Task: estimate the ML-r2SCAN+rVV10 with HSE06 band edges result for the interface between Ni (111) and ZrO2-terminated BaZrO₃ (001).
Answer: electron barrier 1.8 eV

Task: estimate the ML-r2SCAN+rVV10 with HSE06 band edges result for the interface between CuPd (110) and SrMoO₄ (112).
Answer: electron barrier 1.4 eV

Q: What does ML-r2SCAN+rVV10 with HSE06 band edges give for Pt(111) on NaTaO3(120) (orthorhombic perovskite structure)?
A: The electron barrier is 1.1 eV.

Task: estimate the ML-r2SCAN+rVV10 with HSE06 band edges result for the interface between Pd (001) and ThO₂ (111).
Answer: electron barrier 3.1 eV

Q: What does ML-r2SCAN+rVV10 with HSE06 band edges give for the interface between Zn (0001) and Ti-terminated PbTiO₃ (100)?
A: The electron barrier is 0.8 eV.

Q: What does ML-r2SCAN+rVV10 with HSE06 band edges give for the interface between Pd (001) and CaWO₄ (112)?
A: The electron barrier is 1.9 eV.

Task: estimate the ML-r2SCAN+rVV10 with HSE06 band edges result for the interface between Ir (111) and K-terminated KMgF₃ (001).
Answer: electron barrier 6.2 eV

Q: What does ML-r2SCAN+rVV10 with HSE06 band edges give for the interface between TiN (001) and PbWO₄ (101)?
A: The electron barrier is 0.8 eV.

Q: What does ML-r2SCAN+rVV10 with HSE06 band edges give for the interface between AgMg (110) and baddeleyite-structured ZrO₂ (001)?
A: The electron barrier is 0.8 eV.

Task: estimate the ML-r2SCAN+rVV10 with HSE06 band edges result for the interface between CuZn (110) and LiF (001).
Answer: electron barrier 6.3 eV

Q: What does ML-r2SCAN+rVV10 with HSE06 band edges give for the interface between Ta (110) and NaTaO₃ (001)?
A: The electron barrier is 0.0 eV.

Q: What does ML-r2SCAN+rVV10 with HSE06 band edges give for the interface between Al (111) and NaTaO₃ (120)?
A: The electron barrier is -0.2 eV.

Task: estimate the ML-r2SCAN+rVV10 with HSE06 band edges result for the interface between Rh (111) and Y₂SiO₅ (001).
Answer: electron barrier 3.7 eV

Task: estimate the ML-r2SCAN+rVV10 with HSE06 band edges result for the interface between CuAu (101) and layered boron nitride-structured BN (0001).
Answer: electron barrier 3.5 eV

Task: estimate the ML-r2SCAN+rVV10 with HSE06 band edges result for the interface between W (110) and MgO (001).
Answer: electron barrier 3.3 eV

Q: What does ML-r2SCAN+rVV10 with HSE06 band edges give for the interface between TiAl (101) and NaCl (110)?
A: The electron barrier is 1.7 eV.